Ni3Pt on amorphous Al2O3 by ML-r2SCAN meta-GGA (remark: a learned potential made the glass; this method failed a lab check) -> EWF 4.69 eV